Estimates, from a fitted model

# ML-estimated fundamental gap [eV]; ML-estimated linear thermal expansion coefficient [10⁻⁶ K⁻¹]; ML-estimated Debye temperature [K]; ML-estimated melting point [K]; ML-estimated volume per atom [Å³]
Ba2HfO4, 4.70 10 380 2400 16.78
H₅BC₆Br₁.₉₄Cl₀.₀₆, 3.31 31 210 480 13.38
Cs0.1Na0.9Cl (Fm-3m), 8.26 41 280 990 24.2
Rb₃B₃Sb₂I₆, 2.09 31 120 710 36.8
RuO₅Sb, 0.99 5.6 500 1400 11.49
Al₀.₄₆In₀.₅₄P, 2.30 4.4 370 1500 22.9
Sr₀.₂CaFe₀.₈SeO, 1.65 13 290 1600 18.89
Zn0.98Hg0.02Se, 2.44 7.7 270 1700 22.8
Ru₂ZnNd₂Yb₂O₁₁, 1.19 9 390 1800 12.22
K₈.₆₄Cs₀.₃₆Sb₁₃S₂₄, 1.92 27 180 790 28.1
Ga₄NaEuTe₈, 1.12 16 160 990 31.3
BaW₀.₀₄Te₃.₉₆O₉, 3.57 16 230 1100 16.53
PdSeO₃.₉Pt₀.₁, 2.01 18 210 730 14.96
Sb₂Se₂.₆₃S₀.₃₇, 1.18 19 180 820 26.7
In₀.₀₆Ga₀.₉₄Se, 2.02 10 210 1200 24.6
Pb₀.₄Ca₀.₂₇Mg₀.₀₃Sr₀.₃MoO₄, 3.46 13 310 1400 14.23
KCu₁.₂Zn₀.₈BCl₂O₃, 3.15 16 260 1000 17.98
Sb₂Se₂.₄₁S₀.₅₉, 1.19 19 180 830 26.5
Cs₂.₈₅Rb₀.₁₅Sb₂I₉, 2.00 35 110 880 46.3
HgCs₂GeS₄, 2.94 26 140 980 31.0
GaVO₄, 3.03 7.5 510 1300 11.91
SnCd₄Se₆, 1.49 9 180 1200 27.5
KLi₂B₃H₁₂, 7.87 37 390 650 9.75
Pb₀.₇₈Sn₀.₂₂Se, 0.05 20 180 1300 28.5
PtBaCl₄O₁₂, 3.09 34 210 550 16.07
SnHgAg₂S₄, 1.38 4.6 180 1100 24.3
InCs₂As₂Se₉, 1.74 23 150 770 31.8
Cs₂K₁.₉₅Rb₀.₀₅La₁₀O₁₇, 4.88 15 310 2000 18.67
Ho₀.₃ZnB₁₁.₇H₁₀O₂₄, 4.95 20 460 740 9.17
Fe₂Ba₃Si₆O₁₈, 3.43 7.9 430 1600 13.96
CdZnRb₂Ge₃Te₉, 1.20 20 140 820 34.5
Sb₂Se₁.₃S₁.₇, 1.41 19 190 820 25.5